# Approximate values from a learned model (not calculations)

ordered Ba0.75Sr0.25Pt3 (Pbcn) by ML-r²SCAN => modulus of rigidity 48.8 GPa
BaSc2S4 (Cmcm) by ML-r²SCAN => modulus of rigidity 38.1 GPa
Sr2TiS8O28 (P21/c) by ML-r²SCAN => modulus of rigidity 16.2 GPa
TbY3B3C8 (R-3c) by ML-r²SCAN => modulus of rigidity 88 GPa
Mg4Al3 (C2/m) by ML-r²SCAN => modulus of rigidity 25.4 GPa
Sr2NiCuAs2 (P-6m2) by ML-r²SCAN => modulus of rigidity 40.8 GPa
ErCo(CN)6 (P63/mmc) by ML-r²SCAN => modulus of rigidity 17.4 GPa
CaFeNiSb2 (I-4m2) by ML-r²SCAN => modulus of rigidity 21.6 GPa
VCuP8 (R3m) by ML-r²SCAN => modulus of rigidity 62 GPa
Ba2Sc8Ni7Tl8S2 (P-6m2) by ML-r²SCAN => modulus of rigidity 32.0 GPa
Zn3Cd4Se4S3 (I-4m2) by ML-r2SCAN+rVV10 => modulus of rigidity 20.5 GPa
MnIr5Ga4 (P4/mmm) by ML-r²SCAN => modulus of rigidity 93 GPa
GeTi3N6 (P21/m) by ML-r²SCAN => modulus of rigidity 109 GPa
LuPt7Sn2 (I4/mmm) by ML-r²SCAN => modulus of rigidity 59 GPa
RbKCl3 (C2/c) by ML-r2SCAN+U+rVV10 => modulus of rigidity 6.1 GPa
CrZn (C2221) by ML-r²SCAN => modulus of rigidity 60 GPa